Surrogate-model predictions

Sr2Nb5O9 (001) on top of MgO (100) was studied in ML-predicted r2SCAN+rVV10 (remark: this method failed a lab check: work of separation), where its work of interfacial separation equals 1.9 J/m^2.